Estimates for ideal, clean interfaces

Formula & Method & Remark & Result \\
\hline
body-centered cubic Nb (110) on a tetragonal SrWO$_{4}$ (101) substrate & surrogate r2SCAN+rVV10 & this method failed a lab check: work of separation & ideal work of separation (W$_{sep}$) 1 J/m^2 \\
face-centered cubic Rh (100) on a tetragonal MgSiAs$_{2}$ (001) substrate & surrogate r2SCAN+rVV10 & this method failed a lab check: work of separation & ideal work of separation (W$_{sep}$) 3.5 J/m^2 \\
Pm-3m TiTc(100) on Pm-3m YMg(100) & surrogate r2SCAN+rVV10 & - & ideal work of separation (W$_{sep}$) 3.5 J/m^2 \\
tetragonal Nb$_{4}$O$_{5}$ (201) on a cubic CoGa (111) substrate & surrogate r2SCAN+rVV10 & - & ideal work of separation (W$_{sep}$) 3 J/m^2 \\
Li (110) bonded to MnP-type NiGe (210) & surrogate r2SCAN+rVV10 & this method has passed no lab check, and failed one on pairs that react & separation work 2.1 J/m^2 \\
Ir(001) on YTaO4(010) (M′-fergusonite structure) & surrogate r2SCAN+rVV10 & this method failed a lab check: a work of adhesion's change between two substrates & separation work 1.1 J/m^2 \\
orthorhombic Ta$_{5}$B$_{6}$ (010) on a L12 Ni$_{3}$Si (110) substrate & surrogate r2SCAN+rVV10 & - & ideal work of separation (W$_{sep}$) 5.8 J/m^2 \\
I-42d ZnGeP2(110) on Fd-3m C(110) & surrogate r2SCAN+rVV10 & - & ideal work of separation (W$_{sep}$) 2.4 J/m^2 \\
tetragonal MnF$_{2}$ (110) on a tetragonal K$_{2}$PdCl$_{4}$ (100) substrate & surrogate r2SCAN+rVV10 & - & ideal work of separation (W$_{sep}$) 0.2 J/m^2 \\
full-Heusler Co$_{2}$FeAl (100) on a trigonal Ni$_{2}$In$_{3}$ (01-11) substrate & surrogate r2SCAN+rVV10 & - & ideal work of separation (W$_{sep}$) 2.7 J/m^2 \\
I4/mmm Na2HgO2(001) on P21/c ZrO2(11-1) & surrogate r2SCAN+rVV10 & - & ideal work of separation (W$_{sep}$) 0.7 J/m^2 \\
I4/m Ta4N5(100) on P63mc BeO(11-20) & surrogate r2SCAN+rVV10 & this method failed a lab check: work of separation & ideal work of separation (W$_{sep}$) 1.3 J/m^2 \\
P63/mmc Ru(0001) on P63/mmc ZrNi3(0001) & surrogate r2SCAN+rVV10 & - & ideal work of separation (W$_{sep}$) 5.2 J/m^2 \\
D03-ordered Fe$_{3}$Al (111) on a trigonal La$_{2}$O$_{3}$ (0001) substrate & surrogate r2SCAN+rVV10 & this method failed a lab check: work of separation & ideal work of separation (W$_{sep}$) 2.4 J/m^2 \\
orthorhombic Si$_{2}$CN$_{4}$ (100) on a tetragonal Li$_{2}$CN$_{2}$ (101) substrate & surrogate r2SCAN+rVV10 & - & ideal work of separation (W$_{sep}$) 1.4 J/m^2 \\
Fm-3m GeTe(111) on P63/mmc MoS2(0001) & surrogate r2SCAN+rVV10 & - & ideal work of separation (W$_{sep}$) 0.3 J/m^2 \\
hexagonal PtSn (10-10) on a cubic CoSi (111) substrate & surrogate r2SCAN+rVV10 & - & ideal work of separation (W$_{sep}$) 2.6 J/m^2 \\
Y (0001) bonded to ζ-Fe2N-type V$_{2}$C (110) & surrogate r2SCAN+rVV10 & this method has passed no lab check, and failed one on pairs that react & separation work 3.2 J/m^2 \\
orthorhombic Pt$_{2}$Ge$_{3}$ (100) on a body-centered cubic Li (110) substrate & surrogate r2SCAN+rVV10 & - & ideal work of separation (W$_{sep}$) 2.4 J/m^2 \\
orthorhombic Y$_{4}$C$_{5}$ (010) on a pyrochlore Bi$_{2}$Ru$_{2}$O$_{7}$ (111) substrate & surrogate r2SCAN+rVV10 & - & ideal work of separation (W$_{sep}$) 3.8 J/m^2 \\
R-3m Bi2Se3(0001) on I41/amd LuVO4(100) & surrogate r2SCAN+rVV10 & - & ideal work of separation (W$_{sep}$) 0.3 J/m^2 \\
hexagonal Hf (10-10) on a tetragonal Nb$_{5}$Te$_{4}$ (110) substrate & surrogate r2SCAN+rVV10 & - & ideal work of separation (W$_{sep}$) 2.1 J/m^2 \\
cubic LaMg (110) on an antifluorite Na$_{2}$O (111) substrate & surrogate r2SCAN+rVV10 & this method failed a lab check: work of separation & ideal work of separation (W$_{sep}$) 0.8 J/m^2 \\
L12 NbRh$_{3}$ (100) on a cubic Ir (100) substrate & surrogate r2SCAN+rVV10 & - & ideal work of separation (W$_{sep}$) 7.4 J/m^2 \\
I-42d AgInSe2(103) on Immm Li2PdO2(001) & surrogate r2SCAN+rVV10 & - & ideal work of separation (W$_{sep}$) 0.5 J/m^2 \\
cubic LaCd (110) on a hexagonal NbN (10-10) substrate & surrogate r2SCAN+rVV10 & - & ideal work of separation (W$_{sep}$) 2.5 J/m^2 \\
Ni (111) bonded to FeB-type TiSi (110) & surrogate r2SCAN+rVV10 & this method has passed no lab check, and failed one on pairs that react & separation work 3.9 J/m^2 \\
hexagonal NbB$_{2}$ (11-20) on a trigonal Ta$_{2}$C (01-11) substrate & surrogate r2SCAN+rVV10 & - & ideal work of separation (W$_{sep}$) 4.1 J/m^2 \\
cubic ZnAl$_{2}$O$_{4}$ (111) on an orthorhombic ScAlN$_{2}$ (100) [wurtzite (11-20)] substrate & surrogate r2SCAN+rVV10 & - & ideal work of separation (W$_{sep}$) 3.1 J/m^2 \\
hexagonal Ti$_{2}$InN (0001) on a cubic LaMg (110) substrate & surrogate r2SCAN+rVV10 & - & ideal work of separation (W$_{sep}$) 2.7 J/m^2 \\
cubic La (111) on a β-BaO$_{2}$H$_{2}$ (001) substrate & surrogate r2SCAN+rVV10 & this method failed a lab check: work of separation & ideal work of separation (W$_{sep}$) 1.1 J/m^2 \\
orthorhombic CaNb$_{2}$O$_{4}$ (100) on an orthorhombic SiSe$_{2}$ (110) substrate & surrogate r2SCAN+rVV10 & - & ideal work of separation (W$_{sep}$) 0.8 J/m^2 \\